Estimates for ideal, clean interfaces

Calculations on Pd(110) (Fm-3m) grown on Ni(100) (Fm-3m) with estimated r2SCAN+rVV10 yield a work per unit area to separate the interface into two free surfaces of 3.66 J/m².
With estimated r2SCAN+rVV10, we obtain for Pt2Si(100) (I4/mmm) grown on ZrSi2(010) (Cmcm) a work per unit area to separate the interface into two free surfaces of 3.23 J/m².
With estimated r2SCAN+rVV10, we obtain for FeAl6(111) (Cmcm) grown on Bi2MgO6(100) (P42/mnm) (remark: this method failed a lab check: work of separation) a work per unit area to separate the interface into two free surfaces of 5.66 J/m².
Calculations on In(110) (I4/mmm) grown on Na(110) (Im-3m) with estimated r2SCAN+rVV10 yield a work per unit area to separate the interface into two free surfaces of 0.97 J/m².
With estimated r2SCAN+rVV10, we obtain for PdSi(101) (Pnma) grown on Nb3S4(11-20) (P63/m) a work per unit area to separate the interface into two free surfaces of 1.26 J/m².
Calculations on TaNi3(010) (Pmmn) grown on CdSe(110) (F-43m) with estimated r2SCAN+rVV10 (remark: this method failed a lab check: work of separation) yield a work per unit area to separate the interface into two free surfaces of 2.22 J/m².
Calculations on Ti2N(111) (P42/mnm) grown on Li(110) (Im-3m) with estimated r2SCAN+rVV10 yield a work per unit area to separate the interface into two free surfaces of 1.89 J/m².
Calculations on a Co(0001)/IrO2(101) stack with estimated r2SCAN+rVV10 (remark: this method has passed no lab check, and failed one on pairs that react) yield a reversible work per unit area to separate the interface into two free surfaces of 3.27 J/m².
Calculations on HfIr3(111) (Pm-3m) grown on LiZn(111) (Fd-3m) with estimated r2SCAN+rVV10 yield a work per unit area to separate the interface into two free surfaces of 2.91 J/m².
With estimated r2SCAN+rVV10, we obtain for BaO2(001) (I4/mmm) grown on HgF2(110) (Fm-3m) a work per unit area to separate the interface into two free surfaces of 1.02 J/m².
With estimated r2SCAN+rVV10, we obtain for Pt2Te3(0001) (R-3m) grown on SrMg2Sb2(0001) (P-3m1) (remark: this method failed a lab check: work of separation) a work per unit area to separate the interface into two free surfaces of 0.45 J/m².
Calculations on Ti3O(10-11) (P-31c) grown on Au(110) (Fm-3m) with estimated r2SCAN+rVV10 yield a work per unit area to separate the interface into two free surfaces of 4.33 J/m².
Calculations on ThSe(100) (Fm-3m) grown on NdSe(100) (Fm-3m) with estimated r2SCAN+rVV10 yield a work per unit area to separate the interface into two free surfaces of 1.47 J/m².
With estimated r2SCAN+rVV10, we obtain for P2/c InTaO4(010) on R-3c RhF3(01-12) a work per unit area to separate the interface into two free surfaces of 1.62 J/m².
Calculations on Pb3O4(100) (Pbam) grown on Gd2Ti2O7(110) (Fd-3m) with estimated r2SCAN+rVV10 yield a work per unit area to separate the interface into two free surfaces of 0.96 J/m².
With estimated r2SCAN+rVV10, we obtain for Ta6S(100) (C2/c) grown on ScAlO3(001) (Pnma) (remark: this method failed a lab check: work of separation) a work per unit area to separate the interface into two free surfaces of 2.1 J/m².
Calculations on Pb(111) (Fm-3m) grown on BaZnOS(110) (Cmcm) with estimated r2SCAN+rVV10 (remark: this method failed a lab check: work of separation) yield a work per unit area to separate the interface into two free surfaces of 0.85 J/m².
Calculations on CsCl(100) (Pm-3m) grown on GaAs(110) (F-43m) with estimated r2SCAN+rVV10 yield a work per unit area to separate the interface into two free surfaces of 0.52 J/m².
With estimated r2SCAN+rVV10, we obtain for an Al3Sc(111)/diamond-structured C(110) stack (remark: this method failed its lab check) a reversible work per unit area to separate the interface into two free surfaces of 4.01 J/m².
With estimated r2SCAN+rVV10, we obtain for ScAl3(100) (Pm-3m) grown on SrCN2(01-12) (R-3m) (remark: this method failed a lab check: work of separation) a work per unit area to separate the interface into two free surfaces of 0.92 J/m².
Calculations on TaSi2(10-10) (P6422) grown on SrTiO3(100) (Pm-3m) with estimated r2SCAN+rVV10 (remark: this method failed a lab check: work of separation) yield a work per unit area to separate the interface into two free surfaces of 1.99 J/m².
With estimated r2SCAN+rVV10, we obtain for Ni3Sn4(001) (C2/m) grown on MoSi2(110) (I4/mmm) a work per unit area to separate the interface into two free surfaces of 2.67 J/m².
With estimated r2SCAN+rVV10, we obtain for P4/mmm TaRu(101) on Pnma Sb2S3(100) (remark: this method failed a lab check: work of separation) a work per unit area to separate the interface into two free surfaces of 2.89 J/m².
With estimated r2SCAN+rVV10, we obtain for Ta2Te3(20-1) (C2/m) grown on ZrS3(001) (P21/m) (remark: this method failed a lab check: work of separation) a work per unit area to separate the interface into two free surfaces of 0.24 J/m².
With estimated r2SCAN+rVV10, we obtain for Pm-3m ScPt(110) on Pnma LaCrO3(001) (remark: this method failed a lab check: work of separation) a work per unit area to separate the interface into two free surfaces of 2.74 J/m².
With estimated r2SCAN+rVV10, we obtain for Nb2B3(010) (Cmcm) grown on BaZnF4(010) (Cmc21) (remark: this method failed a lab check: work of separation) a work per unit area to separate the interface into two free surfaces of 0.68 J/m².
With estimated r2SCAN+rVV10, we obtain for P63/mmc Be(10-10) on P63/mmc Tc(0001) a work per unit area to separate the interface into two free surfaces of 4.79 J/m².
Calculations on P63/mmc WB2(0001) on Fm-3m LaMg3(111) with estimated r2SCAN+rVV10 yield a work per unit area to separate the interface into two free surfaces of 3.48 J/m².
Calculations on Co(111) (Fm-3m) grown on SrZn2As2(0001) (P-3m1) with estimated r2SCAN+rVV10 (remark: this method failed a lab check: work of separation) yield a work per unit area to separate the interface into two free surfaces of 2.03 J/m².
With estimated r2SCAN+rVV10, we obtain for Li(100) (Im-3m) grown on Y2Ti2O7(100) (Fd-3m) (remark: this method failed a lab check: work of separation) a work per unit area to separate the interface into two free surfaces of 1.66 J/m².
With estimated r2SCAN+rVV10, we obtain for InTe(111) (Fm-3m) grown on BaI2(001) (Pnma) (remark: this method failed a lab check: work of separation) a work per unit area to separate the interface into two free surfaces of 0.32 J/m².
With estimated r2SCAN+rVV10, we obtain for LuTaO4(010) (P2/c) grown on Bi2O2Se(101) (I4/mmm) a work per unit area to separate the interface into two free surfaces of 0.37 J/m².